Surrogate-model predictions

K on Cd's site next to Mg on Cd's site in zinc-blende CdTe (space group F-43m) was studied in ML-estimated HSE, where its binding energy ((K_Cd–Mg_Cd)^{×} formed from K_Cd′ + Mg_Cd^{×} + h⁺, energy released on pairing) equals 0.11 eV.
A defect pair of an O vacancy and O-site P (V_O–P_O) in o-HfO2 (space group Pca2_1) was studied in ML-predicted HSE, where its binding energy (EF at midgap, energy released on pairing) equals 1.55 eV.
A defect pair of B-site Zr and B-site W (Zr_B–W_B) in BN (space group F-43m) was studied in ML-estimated HSE, where its binding energy ((W_B–Zr_B)^{••} formed from W_B^{•} + Zr_B^{•}, energy released on pairing) equals -0.03 eV.
Hf on Zn's site next to Y on Ga's site in InGaZnO4 (space group P2/m) (an ordered alloy) was studied in ML-HSE, where its binding energy (neutral defects, energy released on pairing) equals 0.16 eV.